Machine-learning estimates (not calculations)

- LaPd3/AlSb (001) Schottky contact: ML-DFT (r2SCAN) interfacial energy -0.2 J/m²
- CeTi7N8 (space group Fm-3m): ML-hybrid DFT (HSE06) estimated band-gap energy 0.0 eV
- ordered In0.5Al0.5Sb (001) (space group I-42d), from the bulk band edges: ML-hybrid DFT (HSE06) valence band maximum below the vacuum level 5.0 eV
- Gd10Zr4Ta6Cl6O35 (space group P2_1/c): ML-hybrid DFT (HSE06) static dielectric constant ε0 23
- InGaHgSeS3 (space group I-4): ML-r2SCAN+rVV10 shear modulus G 18 GPa
- FrCl (space group Pnma): ML-HSE06+D3 estimated band-gap energy 5.7 eV
- Th4Sc3Co2Ni2Pt3 (space group F222): ML-DFT (r2SCAN) ρ(300 K) 83 μΩ·cm
- VIr3 (111)/hexagonal MoTe2 (0001): ML-r2SCAN+rVV10 (remark: this method failed a lab check) work of separation per unit area 1.5 J/m²
- Eu2CdGe2O7 (space group P-42_1m): ML-r2SCAN+U B0 84 GPa
- YHf4O5 (space group R-3m): ML-r2SCAN+rVV10 estimated band-gap energy 0.0 eV
- Na9Ga4Si4Sb2Te10 (space group I-42m): ML-DFT (r2SCAN) high-frequency dielectric constant ε∞ (r2SCAN) 8
- SnS (100)/ZrGeO4 (001) heterostructure: ML-r2SCAN+rVV10 with HSE06 band edges hole barrier from SnS into ZrGeO4 4.1 eV
- PdCoO2 (01-12) deposited on hexagonal CdS (10-10): ML-r2SCAN+rVV10 with HSE06 band edges (remark: this method failed a lab check) Schottky barrier height for electrons 0.5 eV
- Sb (01-12)/monolayer ZrSe2: ML-r2SCAN+rVV10 Wad (unrelaxed) 0.4 J/m²
- La8Mg4V3WO24 (space group I41/a): ML-DFT (r2SCAN) shear modulus G 77 GPa
- Rb14MgSi7Hg7Te29 (space group F-43m): ML-hybrid DFT (HSE06) estimated band-gap energy 1.6 eV
- amorphous TiO2–WO3–MgO–La2O3 (34.4 mol% TiO2, 32.3 mol% WO3, 25.8 mol% MgO, 7.5 mol% La2O3): ML-r2SCAN+rVV10 (remark: a learned potential made the glass) formation energy -2.9 eV/atom
- amorphous SiO2–B2O3–ZrO2 (89.1 mol% SiO2, 3.6 mol% B2O3, 7.3 mol% ZrO2): ML-r2SCAN+rVV10 (remark: a learned potential made the glass) formation energy -3.0 eV/atom
- Ta3Be in contact with amorphous HfO2: ML-DFT (r2SCAN) (remark: a learned potential made the glass) W_sep (unrelaxed) 3.4 J/m²
- Sc2SnBSe (space group R3m): ML-DFT (PBEsol) shear modulus G 57 GPa
- Sr2HgS3 (space group P-3m1): ML-r2SCAN and r2SCAN+rVV10 static dielectric constant ε0 18
- SrRh2SnP (space group P6_3mc): ML-DFT (r2SCAN) formation energy -0.8 eV/atom
- Pb4LuSb3O13 (space group R3m), at 300 K: ML-DFT (r2SCAN) phonon thermal conductivity of the isotopically pure crystal 1.1 W/mK
- Sr4PdRe2O12 (space group R-3m): ML-r2SCAN+U hole mass 3 mₑ